Estimated by a model fitted to DFT

film of Pa(110) on CoSi<sub>2</sub>(110) by ML-predicted r2SCAN+rVV10 => ideal work of separation 3.97 J/m^2
I4/mmm TiAl3(101) on Fm-3m Na2Se(110) by ML-predicted r2SCAN+rVV10 (remark: this method failed a lab check: work of separation) => ideal work of separation 0.92 J/m^2
Ir(111) on top of MoB(110) (α-MoB structure) by ML-predicted r2SCAN+rVV10 (remark: this method has passed no lab check, and failed one on pairs that react) => ideal work of separation 4.57 J/m^2
P4/nmm WO3(001) on P4/nmm BiOBr(001) by ML-predicted r2SCAN+rVV10 => ideal work of separation 0.26 J/m^2
film of In(001) on NbTe<sub>2</sub>(10-1) by ML-predicted r2SCAN+rVV10 => ideal work of separation 0.59 J/m^2
Ba(110) on top of IrO<sub>2</sub>(110) (rutile structure) by ML-predicted r2SCAN+rVV10 (remark: this method has passed no lab check, and failed one on pairs that react) => ideal work of separation 3.47 J/m^2
R-3m Sb2Te2Se(0001) on F-43m BeSe(110) by ML-predicted r2SCAN+rVV10 => ideal work of separation 0.24 J/m^2
film of LaH<sub>2</sub>(111) on Si(111) by ML-predicted r2SCAN+rVV10 (remark: this method failed a lab check: work of separation) => ideal work of separation 2.84 J/m^2
film of YSF(0001) on CaSO<sub>4</sub>(100) by ML-predicted r2SCAN+rVV10 => ideal work of separation 0.67 J/m^2
Cmce Ga(100) on P6/mmm LaGa2(0001) by ML-predicted r2SCAN+rVV10 => ideal work of separation 2.85 J/m^2
film of Pt<sub>2</sub>Ge(10-10) on Nb<sub>3</sub>Au(110) by ML-predicted r2SCAN+rVV10 => ideal work of separation 4.71 J/m^2
film of RuS<sub>2</sub>(100) on SrO(100) by ML-predicted r2SCAN+rVV10 => ideal work of separation 0.62 J/m^2